A fitted model's guesses for real and hypothetical materials:

Compound  Symmetry  Theory  Remark  Maximum zone-center phonon frequency (no LO-TO splitting) [cm⁻¹]
Fe2MgSnNa2Se2  Fmm2  ML-r²SCAN+rVV10  without LO-TO splitting  314